Machine-learning estimates, not calculations

{"compound": "interface between CoAl (110) and TaN (110) (rock salt type)", "method": "ML-predicted r2SCAN+rVV10", "remark": "this method has passed no lab check, and failed one on pairs that react", "ideal work of separation (W_sep) [J m-2]": 3.65}
{"compound": "ScB₂ (112̄0)/Zr₃Te (110) interface", "method": "ML-predicted r2SCAN+rVV10", "separation work [J m-2]": 4.6}